Estimated by a model fitted to DFT

Q: What does surrogate r²SCAN+rVV10 give for a WB2(0001)/ThNi2(0001) junction?
A: The interfacial work of separation is 5.19 J m⁻².

Task: estimate the surrogate r²SCAN+rVV10 result for a ZrTe(10-10)/Ba4Sb2O(001) junction (remark: this method failed a lab check: work of separation).
Answer: interfacial work of separation 0.57 J m⁻²

Task: estimate the surrogate r²SCAN+rVV10 result for Pt(001) on top of WSi-terminated W5Si3-structured W5Si3(110) (remark: this method has passed no lab check, and failed one on pairs that react).
Answer: interfacial work of separation 5.38 J m⁻²

Task: estimate the surrogate r²SCAN+rVV10 result for a Tb(0001)/ZrTe(11-20) junction.
Answer: interfacial work of separation 2.16 J m⁻²

Task: estimate the surrogate r²SCAN+rVV10 result for a WSi2(110)/CsAgO(110) junction (remark: this method failed a lab check: work of separation).
Answer: interfacial work of separation 0.91 J m⁻²

Task: estimate the surrogate r²SCAN+rVV10 result for a ScGe2(010)/HfSe3(001) junction (remark: this method failed a lab check: work of separation).
Answer: interfacial work of separation 1.64 J m⁻²

Task: estimate the surrogate r²SCAN+rVV10 result for P6/mmm YB2(11-20) on I41md NbAs(001).
Answer: interfacial work of separation 3.41 J m⁻²

Task: estimate the surrogate r²SCAN+rVV10 result for an YGe3(001)/Nd2O2Se(0001) junction (remark: this method failed a lab check: work of separation).
Answer: interfacial work of separation 1.17 J m⁻²

Q: What does surrogate r²SCAN+rVV10 give for Al3Sc(111) on top of rock salt-structured TiC(110) (remark: this method has passed no lab check, and failed one on pairs that react)?
A: The interfacial work of separation is 4.02 J m⁻².

Task: estimate the surrogate r²SCAN+rVV10 result for Pnma PdSi(101) on Fm-3m YP(100).
Answer: interfacial work of separation 1.41 J m⁻²

Q: What does surrogate r²SCAN+rVV10 give for Im-3m Na(111) on Fm-3m Co(110)?
A: The interfacial work of separation is 1.48 J m⁻².

Q: What does surrogate r²SCAN+rVV10 give for Pnma SrV2O6(100) on P63/mmc MoTe2(0001)?
A: The interfacial work of separation is 0.24 J m⁻².